ML estimates for real and hypothetical materials (not calculations)

| formula | symmetry | system | theory | remark | result |
|---|---|---|---|---|---|
| BaMg$_{3}$N$_{4}$Ti | Cm, No. 8 | Ag$_{Mg}$, in the growth that favours it most | ML-r2SCAN with HSE06 band edges | further charges may be stable | formation energy with Fermi level in mid gap 2.41 eV |
| GeO$_{8}$S$_{2}$ | C2/m, No. 12 | V$_{Ge}$ (q = 0), Ge-rich | ML-r2SCAN meta-GGA | - | formation energy 10.07 eV |
| CdCs$_{4}$H$_{5}$MgP | P2$_{1}$/m, No. 11 | (100) face | ML-r2SCAN meta-GGA | - | ionization potential 2.52 eV |
| F-43m GaP(110) on R-3m MgAl2Se4(0001) | - | - | ML-r2SCAN+rVV10 with HSE06 band edges | - | valence offset (film less substrate) -0.35 eV |